Estimates, from a fitted model

# ML-estimated nanoindentation hardness [GPa]; ML-estimated total thermal conductivity [W/(m K)]; ML-estimated thermal expansion coefficient [10⁻⁶/K]
Al2W2Se2S5: 4.88 5.4 9
P0.93GaSb0.07: 8.5 29 5.1
Hf0.89W0.11C: 27.3 22 7.1
Cu2MoGe4: 5.2 12 13
Cu0.87Rh0.13: 3.14 80 14
tristrontium dinitride (Sr3N2): 3.45 2.4 16
HfZr0.95Nb0.05WC3: 22.2 15 6.7
SnPd5: 3.24 38 13
Ge0.9Si0.1Pd: 3.37 27 15
Sn0.9108Si0.0792Pd0.08Se2: 1.52 1.4 13
HfNbTaMoScC5: 24.3 14 7.3
FeNiSn: 4.36 25 13
V2Se3 (Im-3m): 4.18 2.7 13
Zr0.48Ta0.52B2: 21.3 100 6.1
MgO0.97S0.03: 7.8 26 12
TlNaS: 0.461 0.9 29
Ca3Ag2: 1.33 38 25
InCuSnTe3: 1.57 1.1 13
Ca0.694La0.306Fe0.29Pd0.71As2: 5.0 2.8 15
EuCe2O4: 6.6 2.4 12
N0.98Nb0.8V0.2: 20.3 31 6.6
Sb1.4Bi0.6S3: 1.02 0.8 17
La0.02Tb2.98Ga5O12: 14.4 6.8 7.7
SmCl2Zr2: 2.54 9 14
In4Ga3Sb7: 3.22 6.5 6.1
Bi1.3563Ga0.0137Sb0.55Pt: 4.79 1.8 11
Ba2GeBr8: 0.97 0.42 27
Mn2Pd7: 2.45 34 12
DyNi2B2: 10.1 25 10
LuMn6P6: 8.8 5.1 13
Ni0.89Cr0.11: 1.73 48 13
SnMoC: 6.5 22 9